Read every value below as a machine-learned estimate of what the stated method would give, not as a calculation or measurement. Some random noise has been added.

For the Cd_Si substitutional defect with the Si monovacancy as its nearest neighbour in Si, the surrogate HSE06 pair binding energy (energy of the isolated neutral defects minus that of the neutral pair) is 2.72 eV.
We consider interstitial Na attached to a single Sb3V defect in silicon, for which the surrogate HSE06 trapping energy (energy released when the neutral cluster binds one more neutral interstitial) is 1.8 eV.
Using surrogate HSE06, we find that the interstitial binding energy (relative to the existing neutral cluster and a distant neutral interstitial, positive if bound) for the F_i defect trapped by the vacancy-centred Mg4V cluster in Ge (Fd-3m) is 4.51 eV.
System: substitutional Mg on the Ge site paired with the Na_i defect at nearest-neighbour distance in SiGe; functional: surrogate HSE06; neutral complex binding energy: about 1.9 eV.
Surrogate HSE06 predicts the pair binding strength (energy by which the neutral pair lies below its separate neutral constituents) for SiGe, ordered as zinc blende (the real alloy is random) containing one Sb atom in place of a host Si atom and C on the Si sublattice as nearest neighbours to be about 0.3 eV.
Surrogate HSE06 | the vacancy-dopant cluster As2GaV in silicon | overall cluster binding energy (all species neutral, positive when more stable than the fully separated parts) | 4.7 eV
Checked the surrogate HSE06 binding energy (drop in energy from two distant neutral defects to one neutral pair) for vanadium on a host lattice site adjacent to a single W atom replacing Si in Si and got about 1.9 eV.
Within surrogate HSE06, the interstitial binding energy (relative to the existing neutral cluster and a distant neutral interstitial, positive if bound) for the complex formed when one H atom in an interstitial position joins a dopant-vacancy complex of composition Mg3V in Ge (Fd-3m) comes to about 2.37 eV.
We consider Si with Br on the Si sublattice sitting right next to Au substituting for Si, for which the surrogate HSE06 association energy (energy released on pairing, with all species neutral) is 2.3 eV.
We consider the Se4V cluster in Si (remark: all defects neutral), for which the surrogate HSE06 total vacancy-dopant binding energy is 10.5 eV.
The surrogate HSE06 functional places the neutral binding energy (referenced to the two isolated neutral defects, positive if pairing is favoured) for one Li atom in an interstitial position adjacent to B at a site normally held by Si in SiGe, ordered as zinc blende (the real alloy is random) at 1.3 eV.
For In on a host lattice site as a nearest neighbour of the H_i defect in germanium, we find the surrogate HSE06 association energy (energy released on pairing, with all species neutral) to be 1.82 eV.
For Hf substituting for Si paired with the Pt interstitial at nearest-neighbour distance in Si, the surrogate HSE06 neutral complex binding energy is 2.10 eV.
Checked the surrogate HSE06 association energy (energy released on pairing, with all species neutral) for Fe at a site normally held by Si and Mn substituting for Si on neighbouring sites in SiGe, ordered as zinc blende (the real alloy is random) and got about 0.45 eV.
For a system consisting of the Ta interstitial adjacent to an interstitial W atom in SiGe, ordered as zinc blende (the real alloy is random), the surrogate HSE06 complex binding energy (sum of the two neutral formation energies minus that of the neutral pair) is about 0.6 eV.
The surrogate HSE06 data give the full dissociation energy (cost of separating the cluster into a vacancy and individual dopants, all neutral) for a vacancy decorated with one Mg and two In on adjacent substitutional sites in germanium as 3.5 eV.
